Gd$_{2}$MoO$_{5}$ in C2/m by ML-r²SCAN → total infrared intensity 7948 km/mol
Ni(Hf$_{10}$H$_{8}$N$_{2}$)(Hf$_{2}$O$_{4}$) in C2 by ML-r²SCAN+rVV10 → logarithmic volume derivative of the magnetic moment 2.49
In$_{5}$ScTa$_{6}$ in Cmmm by ML-r²SCAN → R(650 nm) 54.5 %
La2AgAu3Cu4 in P-4m2 by ML-r²SCAN → N(E$_{F}$) 0.465 per eV per atom
Ba$_{4}$BiBO in I4mm by ML-r²SCAN+rVV10 → cohesive energy per atom with spin-orbit coupling (SOC) 4.11 eV atom⁻¹
Sr2LaCoSnO7 in Cm by ML-r²SCAN+U → longitudinal wave velocity 6.06 km s⁻¹
Cd$_{4}$Al$_{6}$MoO$_{16}$ in I$\bar{4}$3m, Sc on the Cd site (Sc$_{\mathrm{Cd}}$) by ML-r²SCAN with HSE06 band edges (remark: further charges may be stable) → (+1/0) level's depth below the conduction band minimum 0.27 eV
AlTm$_{3}$VS$_{8}$ in R3m by ML-r²SCAN → vibrational free energy at 50 K 39.6 meV atom⁻¹
AgGa$_{5}$Se$_{4}$Te$_{4}$ in P$\bar{4}$2m by ML-r²SCAN → predicted volume deformation potential of the minimum direct band gap -1.88 eV
SnP$_{2}$O$_{3}$Cl$_{8}$(100) surface in P$\bar{1}$ by ML-r²SCAN+rVV10 → predicted surface band gap 3.83 eV
PtAuSn2 in Pmmn by ML-r²SCAN → ρλ figure of merit along the worst transport axis 18.3 ×10⁻¹⁶ Ω m²
CaNi4Zn in P-6m2 by ML-r²SCAN → interband contribution to ε$_{2}$ at 0.75 eV 53
BaZr(PS$_{4}$)$_{2}$ in P$\bar{3}$m1 by ML-r²SCAN → hole density-of-states effective mass 2.69 m_e
Zn$_{0.25}$Mg$_{0.75}$S$_{0.8125}$Se$_{0.1875}$/Hg$_{x}$Zn$_{1-x}$S (x = 0.3125), (001) orientation, at the in-plane lattice constant of Si$_{0.25}$Ge$_{0.75}$ by ML-HSE06 + SOC → predicted bandgap of Zn$_{0.25}$Mg$_{0.75}$S$_{0.8125}$Se$_{0.1875}$ 3.73 eV
BeCr$_{3}$Ga$_{6}$Ni$_{13}$ in Cm by ML-r²SCAN → total DOS at the Fermi energy calculated with SOC 0.531 per eV per atom
PdScCuS$_{3}$ in Pnma, at 300 K by ML-r²SCAN → median speed of heat-carrying phonons 2.22 km s⁻¹
MgS$_{2}$ in C2/m, at 300 K by ML-r²SCAN+U+rVV10 → four-phonon percentage of the total scattering rate of heat-carrying phonons 9.0
ThTaTi$_{4}$ in F$\bar{4}$3m by ML-r²SCAN → R(450 nm) 60.3 %
C$_{21}$H$_{21}$ClO$_{3}$Sn in R3 by ML-r²SCAN+rVV10 shifted to the HSE06 gap → ideal PCE at 0.5 μm absorber thickness (direct transitions only) 0.0 %
HgCd$_{3}$S$_{4}$ in P$\bar{4}$3m by ML-r²SCAN → peak electromechanical coupling k² of the shear thickness mode 7.1 %
Ca3PtAu in P21/m by ML-r²SCAN → lowest plasmon energy 9.4 eV
Sr$_{2}$PtAl$_{7}$ in P$\bar{4}$m2, neutral Sr vacancy (V$_{\mathrm{Sr}}$), Sr-rich by ML-r²SCAN → formation energy of the unrelaxed defect 3.22 eV
ScGaAl$_{6}$ in Cmmm by ML-r²SCAN → mean sound speed 4.00 km s⁻¹
TlHf$_{2}$Zn$_{9}$ in R$\bar{3}$m by ML-r²SCAN → largest principal plasma frequency 4.09 eV